Output of a DFT surrogate.

Fe₈In₃CdZr₄Ge₄ (P3), Vac_Fe migration, path: the easiest / ML-r2SCAN on a learned potential's paths / diffusion barrier: 1.30 eV
CH₆N₂O₃ (Pbcn), N interstitial migration, ion charge: 1, path: the easiest / ML-r2SCAN on a learned potential's paths / diffusion barrier: 0.66 eV
CoPdO2 (R-3m), O migration by the vacancy mechanism, path: the easiest / ML-r2SCAN+U on a learned potential's paths / diffusion barrier: 4.29 eV
FeAsTe (P2₁), Vac_Fe migration, ion charge: 3, path: the easiest / ML-r2SCAN on a learned potential's paths / diffusion barrier: 2.30 eV
CrTi₂H₂ (I4/mmm), Vac_H migration, path: the easiest / ML-r2SCAN on a learned potential's paths / diffusion barrier: 1.07 eV
MgZrTePb5O11 (P1), Pb migration by the vacancy mechanism, charge: 2, path: the easiest / ML-r2SCAN+rVV10 on a learned potential's paths / diffusion barrier: 1.90 eV
CaIrTeO6 (P-31c), Ca migration by the interstitial mechanism, charge: 2, path: the easiest / ML-HSE06 on a learned potential's paths / diffusion barrier: 1.07 eV
Ge₆PdO₈ (Fm3̄m), Ge interstitial migration, ion charge: 2, path: the easiest / ML-r2SCAN on a learned potential's paths / diffusion barrier: 1.21 eV
TiGeSe4 (I-4m2), Ti migration by the interstitial mechanism, charge: 4, path: the easiest / ML-r2SCAN on a learned potential's paths / diffusion barrier: 1.16 eV
Ga₂V₅C₃ (R3̄m), Va_V migration, path: the easiest / ML-r2SCAN on a learned potential's paths / diffusion barrier: 3.71 eV
V₂Cd₂O₇ (Fd3̄m), Va_O migration, ion charge: -2, path: the easiest / ML-r2SCAN on a learned potential's paths / diffusion barrier: 0.55 eV
Nb₁₂LiNa₃O₃₂ (Iba2), Li interstitial migration, ion charge: 1, path: the easiest / ML-r2SCAN on a learned potential's paths / diffusion barrier: 0.74 eV
AuCr2S4 (Fd-3m), S migration by the vacancy mechanism, path: the easiest / ML-r2SCAN on a learned potential's paths / diffusion barrier: 0.88 eV
VO₂ (Pnma), Va_O migration, path: the easiest / ML-r2SCAN+U on a learned potential's paths / diffusion barrier: 0.41 eV
BeTe (F-43m), Be migration by the interstitial mechanism, charge: 2, path: the easiest / ML-r2SCAN+rVV10 on a learned potential's paths / diffusion barrier: 0.30 eV
Ru₄VTi₅ (P4/mmm), Ti interstitial migration, path: the easiest / ML-r2SCAN on a learned potential's paths / diffusion barrier: 0.57 eV
Ra₃As₄ (Fdd2), Vac_Ra migration, path: the easiest / ML-HSE06 on a learned potential's paths / diffusion barrier: 0.82 eV
Mg2V4S3O9 (P-6), O migration by the vacancy mechanism, charge: -2, path: the easiest / ML-HSE06 on a learned potential's paths / diffusion barrier: 0.82 eV
NiAl₃Ba₂Cs₅O₁₃ (P2₁), Vac_Ba migration, ion charge: 2, path: the easiest / ML-HSE06 on a learned potential's paths / diffusion barrier: 1.39 eV
Y₂O₅C (C2/c), Vac_O migration, ion charge: -2, path: the easiest / ML-HSE06 on a learned potential's paths / diffusion barrier: 0.60 eV
Co (P6₃/mmc), Vac_Co migration, path: the easiest / ML-r2SCAN on a learned potential's paths / diffusion barrier: 0.76 eV
body-centered cubic Mo, Vac_Mo migration, path: the easiest / ML-r2SCAN on a learned potential's paths / diffusion barrier: 1.42 eV
BaMg₃Te₄ (P4̄3m), Te interstitial migration, path: the easiest / ML-r2SCAN+rVV10 on a learned potential's paths / diffusion barrier: 0.36 eV
Ca₂BiSb₃Pb₆S₄ (P6₃/mmc), Pb interstitial migration, path: the easiest / ML-r2SCAN+rVV10 on a learned potential's paths / diffusion barrier: 0.47 eV
alpha-Li₃BO₃, Vac_O migration, ion charge: -2, path: the easiest / ML-r2SCAN on a learned potential's paths / diffusion barrier: 0.90 eV
Co₂AcSi₂ (P4/nmm), Si interstitial migration, path: the easiest / ML-r2SCAN on a learned potential's paths / diffusion barrier: 0.75 eV
Cu3Hg (Fm-3m), Cu migration by the vacancy mechanism, path: the easiest / ML-r2SCAN on a learned potential's paths / diffusion barrier: 0.38 eV
NbSe₂ (P3̄m1), Vac_Se migration, path: the easiest / ML-r2SCAN+rVV10 on a learned potential's paths / diffusion barrier: 1.19 eV
CuBS2 (I-42d), Cu migration by the vacancy mechanism, charge: 1, path: the easiest / ML-r2SCAN on a learned potential's paths / diffusion barrier: 0.79 eV
Ca₄Te₃Se (P4̄3m), Vac_Ca migration, ion charge: 2, path: the easiest / ML-r2SCAN+rVV10 on a learned potential's paths / diffusion barrier: 0.54 eV
Sn₂Nb₃Ta₃C₂ (Pmmm), Vac_Ta migration, path: the easiest / ML-r2SCAN on a learned potential's paths / diffusion barrier: 2.92 eV
ZnTiN2 (I-42d), Ti migration by the vacancy mechanism, charge: 3, path: the easiest / ML-HSE06 on a learned potential's paths / diffusion barrier: 1.84 eV